Estimated by a model fitted to DFT

formula, theory, work of separation (WoS) [J/m2]
P6₃/mmc TaS₂(0001) covered by P3̄1c Ti₆O(0001), estimated r2SCAN+rVV10, 3.41
P63/mmc Pr(0001) on I4/mmm Mn2Au(103), estimated r2SCAN+rVV10, 2.3
Im-3m Mo(100) on I4/mmm Y2BiO2(103), estimated r2SCAN+rVV10, 2.56
Pbca ZnAs(001) covered by P6₃/mmc SrAgP(101̄4), estimated r2SCAN+rVV10, 0.8